We used a machine-learned model to estimate what the named method would give for every value below; these are not calculations or measurements. Some random noise has been added.

The ML-predicted r2SCAN number for the interfacial work of separation of a layer of Sr(001) on a substrate of Ti-ended aluminium diboride-type TiB2(0001) with N at 1.00 monolayer coverage sandwiched between them (remark: not checked against measurements) is 1.8 J/m2.
The relaxed work of separation that ML-predicted r2SCAN+rVV10 assigns to Ni(111) in contact with X2 oxyorthosilicate-type Y2SiO5(-111) across an interface containing 0.50 ML of Mg (remark: this method failed a lab check: a work of adhesion's change between two substrates) is 1.4 J/m².
The ML-predicted r2SCAN+rVV10 relaxed film-substrate work of separation for the TiN(001)/Si-ended V3Si(111) (A15 structure) junction incorporating Cl impurities at 4.4e14 cm⁻² (remark: this method has passed no lab check, and failed one on pairs that react) is 0.43 J/m2.
We report the ML-predicted r2SCAN+rVV10 separation energy per unit area (after relaxation, impurity kept on the side that minimizes the energy) for NiAl(110) in contact with orthorhombic perovskite-type LaScO3(100) across an interface containing Mg at an areal density of 6.6 nm^-2 (remark: this method failed a lab check: a work of adhesion's change between two substrates) as about 1.5 J/m².
At the ML-predicted r2SCAN+rVV10 level, the work of adhesion (energy per area to part the interface into relaxed surfaces, leaving the impurity where the energy is lower) for Nb(110) on FeB-type HfSi(210) with 1.3e15 N atoms per square centimetre between them (remark: this method has passed no lab check, and failed one on pairs that react) is 1.8 J/m².
Applied to an overlayer of Ag(001) on HfO2(210) (polar orthorhombic hafnia structure) with 12.3 atoms/nm² of Cl at the buried interface (remark: not checked against measurements), ML-predicted r2SCAN gives the work of separation (relaxed separated slabs minus the joined interface, per unit area, with the impurity on its preferred side) as 0.7 J/m2.
